LaSbO (P4/nmm); ML-r²SCAN; elastic stiffness constant C33: 97 GPa
ZrPt3Al2 (P4/mmm); ML-r²SCAN; elastic stiffness constant C33: 277 GPa
AlIr2Ta (P4/mmm); ML-r²SCAN; elastic stiffness constant C33: 437 GPa
Rb2AgNbS4 (P21/m); ML-r2SCAN+rVV10; elastic stiffness constant C33: 36 GPa
Ag2Au2Ba2Ge5La2 (Cmcm); ML-r²SCAN; elastic stiffness constant C33: 108 GPa
Al2O11Te4 (P21/c); ML-r²SCAN; elastic stiffness constant C33: 123 GPa
CoSnY2 (P21/m); ML-r²SCAN; elastic stiffness constant C33: 94 GPa
CeGa2S6Tl (C2/c); ML-r²SCAN; elastic stiffness constant C33: 88 GPa
Al4NiPt (P4/mmm); ML-r²SCAN; elastic stiffness constant C33: 197 GPa
Cu6NbTaTe8 (P-4m2); ML-r2SCAN+rVV10; elastic stiffness constant C33: 75 GPa
CuO6Pt2Sr (Cmmm); ML-r²SCAN; elastic stiffness constant C33: 318 GPa
BaCaLi6 (C2/m); ML-r²SCAN; elastic stiffness constant C33: 18 GPa
B4EuRu (Pbam); ML-r²SCAN; elastic stiffness constant C33: 387 GPa
Sc2SnO (Pnma); ML-r²SCAN; elastic stiffness constant C33: 134 GPa
Cr2Mn2SeTe7 (P4/mmm); ML-r2SCAN+rVV10; elastic stiffness constant C33: 59 GPa
BaMnO3Sr (Pbcn); ML-r²SCAN; elastic stiffness constant C33: 143 GPa
AuRh3Sn4 (Pm); ML-r²SCAN; elastic stiffness constant C33: 183 GPa
AgBaGa2Zn (I-4m2); ML-r²SCAN; elastic stiffness constant C33: 69 GPa
AsMnNi14 (P4/mmm); ML-r²SCAN; elastic stiffness constant C33: 268 GPa
GaO6PPd (P42nm); ML-r²SCAN; elastic stiffness constant C33: 508 GPa
As2Cs4Hg (R-3m); ML-r2SCAN+rVV10; elastic stiffness constant C33: 22 GPa
Ga2PdRhSr (P4/nmm); ML-r²SCAN; elastic stiffness constant C33: 131 GPa
Al2Ba3Ga4Pd6Y3 (P-3m1); ML-r²SCAN; elastic stiffness constant C33: 71 GPa
AsHf3La6O3P2S5 (C2/m); ML-r2SCAN+rVV10; elastic stiffness constant C33: 141 GPa